Neural-network predictions (not simulated directly):

| Formula | Space group | Method | Density of states effective mass for electrons [m_e] |
|---|---|---|---|
| LaZrSbO6 | P312 | ML-r2SCAN+rVV10 | 0.7 |
| CaCrF4 | I4/mcm | ML-DFT-r2SCAN | 4 |